Approximate values: calculated results with some random noise added.

Within approximate r2SCAN, the (-1/+1) defect level above the top of the valence band for V_As in cubic GaAs (remark: v_As can rearrange into a lower defect) comes to about 0.61 eV.
Approximate r²SCAN (Ansatz, on a learned potential's structure, mesh ang: 32) | a Σ11(332) grain boundary in W with F for its roomy atom and H for its tight atom | segregation energy per defect | -0.85 eV
For Cu as an interstitial at the interface of Si0.75Ge0.25 on Si(001) (1.69×10¹⁴ per cm²) (remark: the alloy is an ordered stand-in), we find the approximate r2SCAN solute segregation energy ΔE_seg referenced to a bulk-like site in Si to be about 0.0 eV.
The entry for R-3m GeSb2Te4(0001) on P63/mmc WSe2(0001) records the approximate r²SCAN+rVV10 with HSE06 band edges VBO (film relative to the substrate) as 0.79 eV.
The table lists the approximate HSE06 binding energy Eb (energy released on pairing) for Al_C^+1 + B_C^-1 → (Al_C–B_C)^0 for a nearest-neighbor B_C–Al_C pair in diamond (C) as about 2.46 eV.
Density functional theory with approximate r²SCAN+rVV10 with HSE06 band edges puts the VBO (bottom layer relative to the top layer) for 1L-GeH/1L-MoTeS (remark: unreliable, as it has next to no gap; this method failed a lab check: barrier for holes) at about -0.7 eV.
As for V3Pt/InGaP2(001) (remark: this method failed its lab check), the hole injection barrier with approximate r²SCAN with HSE06 band edges comes out at about 1.11 eV.
Approximate r2SCAN | a substitutional Zn impurity (Ge or Si site) at the Si0.5Ge0.5-on-Si(110) interface (0.6×10¹⁴ cm⁻²) (remark: the alloy is an ordered stand-in) | solute segregation energy ΔE_seg referenced to a bulk-like site in Si | about -0.53 eV
In the approximate PBE0 description of a nearest-neighbor Hf_Si–B_Si pair in alpha-quartz SiO2, the (-1/0) defect level above the top of the valence band is about 2.6 eV.
For CF on HfS2 (remark: this method failed a lab check: barrier for holes), we find the approximate r²SCAN+rVV10 with HSE06 band edges VBO (bottom layer relative to the top layer) to be 2.42 eV.
The approximate HSE06 with spin–orbit coupling functional places the VBO (first layer relative to the second layer) for In0.375Al0.375Ga0.25As/InAlAs (31.25% In), strained to In0.3125Al0.6875As (001) at about 0.2 eV.
Note that the approximate r²SCAN+rVV10 with HSE06 band edges CBO (top layer relative to the bottom layer) for LaOBr on WSSe is about 1.23 eV.
As for Ge in place of Ga or In at the interface of In0.5Ga0.5As on InP(001) (1.43×10¹⁴ per cm²), the E(solute at interface) − E(solute in bulk In0.5Ga0.5As) with approximate r2SCAN comes out at 0.08 eV.
Approximate HSE06 predicts the solute segregation energy ΔE_seg referenced to a bulk-like site in Ge for an interfacial In_Ge or In_Si defect in the Ge/Si(111) heterostructure (1.95×10¹⁴ cm⁻²) to be 0.1 eV.
